{"formula": "Sr₂RhSbO₆", "sg": "P2₁/c", "case": "T/K = 300", "xc": "ML-r2SCAN", "κL,c [W/(m K)]": 3.44}
{"formula": "MgZnS₂", "sg": "Cm", "case": "T/K = 300", "xc": "ML-r2SCAN", "κL,c [W/(m K)]": 14.2}
{"formula": "ScPS₄", "sg": "P-1", "case": "T/K = 300", "xc": "ML-r2SCAN+rVV10", "κL,c [W/(m K)]": 1.23}
{"formula": "Cu₂Sb₄AuSe₈", "sg": "P2₁/c", "case": "T/K = 300", "xc": "ML-r2SCAN", "κL,c [W/(m K)]": 0.55}
{"formula": "Sr₂Mn₂OTe₂F₂", "sg": "I4/mmm", "case": "T/K = 300", "xc": "ML-r2SCAN", "κL,c [W/(m K)]": 0.94}
{"formula": "LaMgAl₃O₇", "sg": "Cmme", "case": "T/K = 300", "xc": "ML-r2SCAN", "κL,c [W/(m K)]": 4.0}
{"formula": "SrSnPb3F12", "sg": "P-1", "case": "at 300 K", "xc": "ML-r2SCAN", "κL,c [W/(m K)]": 0.83}
{"formula": "CoAlGe₂Te₆", "sg": "P-1", "case": "T/K = 300", "xc": "ML-r2SCAN+rVV10", "κL,c [W/(m K)]": 1.02}
{"formula": "BaBiScO₄", "sg": "P2₁/m", "case": "T/K = 300", "xc": "ML-r2SCAN", "κL,c [W/(m K)]": 1.66}
{"formula": "LaCaFe₃O₇", "sg": "Cmme", "case": "T/K = 300", "xc": "ML-r2SCAN", "κL,c [W/(m K)]": 2.48}
{"formula": "MgZnTe₂", "sg": "P3m1", "case": "T/K = 300", "xc": "ML-r2SCAN", "κL,c [W/(m K)]": 8.6}
{"formula": "Li3Ta2Mn3AsO12", "sg": "Cm", "case": "at 300 K", "xc": "ML-r2SCAN+U", "κL,c [W/(m K)]": 3.8}